Estimates, from a fitted model

compound | ML-estimated atomic volume [Å³ per atom]
RbBiPt6 | 18.5
NbGeRh | 15.2
Ti3In4Au4 | 19.7
monoclinic Gd4B4Br5 (space group C2/m) | 22
TbCr6Si6 | 13.5
In17Rh2 | 24
ZnH6O3F3 | 8.7
orthorhombic Rb2Ge3 (space group Cmc2_1) | 32
Cs6Ge3As5 | 36
CsAuH5C9N3 | 14.4
CoC3SeO3 | 18.5
Rb2Fe2B12O21 | 10.9
Rh6Si4Zn | 13.3
HoAu1.8Ag0.2 | 20
SmZn3 | 19.2
Li5AgBr2O4 | 14.2
LiCsInGaS4 | 26
RbNaAs3O9 | 14.7
Na2Zn3H2Se3O12F4 | 12.1
K3NaBe2F8 | 14.0
Sr2Mg3F10 | 13.2
Ba3Cu4Se3F6 | 18.8
Rh2GeNd2 | 21
LuAg2Sn | 20